Compound & Symmetry & Case & Method & Remark & Result \\
\hline
Ba$_{2}$Hf$_{3}$O$_{8}$ & P42$_{1}$2 & neutral vacancy on the Hf sublattice, Hf-rich conditions & ML-r2SCAN & - & formation energy 15.75 eV \\
melt-quenched amorphous (MgO)$_{0.647}$(Al$_{2}$O$_{3}$)$_{0.198}$(SiO$_{2}$)$_{0.156}$ & - & - & ML-r2SCAN & a learned potential made the glass & predicted gap with tail states 3.80 eV \\
1L tin monoxide in contact with tungsten(110) & - & - & ML-r2SCAN+rVV10 with HSE06 band edges & this method failed a lab check & electron barrier 1.75 eV \\
Li2Mg(CO3)2 & R-3 & - & ML-r2SCAN & without LO-TO splitting & highest zone-center phonon 1458 cm-1 \\
amorphous As0.9Ge0.1O2.45 on GaN & - & - & ML-r2SCAN with hybrid band edges & a learned potential made the glass; this method failed a lab check & electron barrier 1.27 eV \\
NiHf3S6 & P31m & Hf migration by the vacancy mechanism, charge: 2, path: the easiest & ML-r2SCAN+rVV10 on a learned potential's paths & - & migration barrier 1.69 eV \\
Mg$_{2}$ZnSe$_{2}$Te & P$\bar{1}$ & - & ML-r2SCAN+rVV10 & - & electron effective mass 0.209 m_e \\
4H-SiC–amorphous Y$_{0.9}$Sm$_{0.1}$O$_{1.29}$N$_{0.14}$ interface & - & - & ML-r2SCAN with hybrid band edges & a learned potential made the glass; this method failed a lab check; 4f levels left out & electron barrier -0.13 eV \\
Si0.59375Ge0.40625/Si on AlAs(001) & - & - & ML-HSE06+SOC & this method failed a lab check & electron barrier from the first layer into the second -0.32 eV \\
Sc3Mg2Pd3 & Cmcm & (131) surface & ML-r2SCAN & - & work function 3.70 eV \\
AlPO4 & I-4 & (100) surface & an ML model of the study of adsorption in HSE06+D4 (starting from r2SCAN's structures) & - & adsorption energy of H2O by HSE06+D4 -1.50 eV \\
C$_{8}$H$_{12}$N$_{2}$NiO$_{4}$S & Pmc2$_{1}$ & - & ML-HSE06 & - & electronic permittivity 2.71 \\
BaLaMg & P4/nmm & - & ML-r2SCAN & - & predicted band gap 0.00 eV \\
Ag & Fm$\bar{3}$m & single tungsten impurity atom & ML-r2SCAN & - & heat of solution from its element 3.40 eV \\
amorphous SiO$_{2}$/HfO$_{2}$ stack with an oxide layer whose cations are 75% phosphorus and 25% ytterbium & - & - & ML-r2SCAN & a learned potential made the glass; this method failed a lab check; the HfO2 is largely crystalline & threshold shift -0.346 V \\
magnesium titanate (0001) (R$\bar{3}$) with a dinickel germanide (001) (Pnma) overlayer & - & - & ML-r2SCAN+rVV10 & this method failed a lab check & work of separation 1.22 J/m² \\
IrO2 on 3C-SiC(110) & - & - & ML-r2SCAN & - & interface energy -4.11 J/m² \\
β-CuSCN & P6$_{3}$mc & Cl-on-S substitution & ML-HSE06 & further charges may be stable & transition level above valence band (0/-1) 0.98 eV \\
1L tin diselenide in contact with silver(111) & - & - & ML-r2SCAN+rVV10 & - & unrelaxed work of separation 1.04 J/m² \\
melt-quenched amorphous (SiO$_{2}$)$_{0.649}$(La$_{2}$O$_{3}$)$_{0.236}$(Al$_{2}$O$_{3}$)$_{0.115}$ & - & - & an ML model of a learned potential & - & density 3.95 g/cm³ \\
ZnBeS2 & Cmc21 & (131) surface, from the bulk band edges & ML-HSE06 & - & ionization potential 6.82 eV \\
CoGa on AlN(0001) & - & - & ML-r2SCAN & - & interface energy 1.77 J/m² \\
Tl$_{2}$MnNb$_{6}$Cl$_{18}$ & R$\bar{3}$ & - & ML-r2SCAN+U and HSE06 & - & static dielectric constant 11.7 \\
MgIn/c-BN(001) & - & - & ML-r2SCAN & - & interface energy 3.61 J/m² \\
silver indium telluride (001) (I$\bar{4}$2d) deposited on cadmium tin phosphide (101) (I$\bar{4}$2d) & - & - & ML-r2SCAN+rVV10 with HSE06 band edges & - & valence offset (film less substrate) 0.33 eV \\
Ag$_{2}$Ga$_{2}$Se$_{3}$S & C2 & interstitial K atom & an ML model of the study of a defect (r2SCAN, against HSE06's band edges) & further charges may be stable & defect's formation energy in mid-gap, under the growth that favours it 2.08 eV \\
V$_{3}$Rh/β-Ga$_{2}$O$_{3}$(100) & - & - & ML-r2SCAN & - & interface energy -0.09 J/m² \\
crystalline TaVC$_{2}$/amorphous hafnium silicate interface & - & - & ML-r2SCAN & a learned potential made the glass & unrelaxed work of separation 1.04 J/m² \\
Mg$_{2}$Sn$_{2}$N$_{3}$P & C2 & vacancy on the N sublattice & ML-DD-RSH-CAM & further charges may be stable & transition level above valence band (+1/0) 2.05 eV \\
Mg8SiGe3Se12S4 & P21/m & (001) surface, from the bulk band edges & ML-r2SCAN+rVV10 & - & ionization potential 6.32 eV \\
cobalt aluminate (110) (Fd$\bar{3}$m) with a zinc gallate (100) (Fd$\bar{3}$m) overlayer & - & - & ML-r2SCAN+rVV10 & this method failed a lab check & work of separation 4.75 J/m² \\
two-layer CuCl(OH) slab & - & - & ML-r2SCAN+rVV10 & this method failed a lab check & work of separation 0.449 J/m² \\